Q: What does ML-r2SCAN give for Ru3Pd2Ag4La6Ca3 (P-4m2)?
A: The intraband plasma frequency is 2.45 eV.

Task: estimate the ML-r2SCAN result for Ni5Fe7 (P4/mmm).
Answer: intraband plasma frequency 6.26 eV

Q: What does ML-r2SCAN give for Ga3Ni4Sr2Si (P-4m2)?
A: The intraband plasma frequency is 4.29 eV.

Q: What does ML-r2SCAN give for Au3RhPd2Ho3 (Pnma)?
A: The unscreened plasma frequency ωp from the r²SCAN functional is 3.27 eV.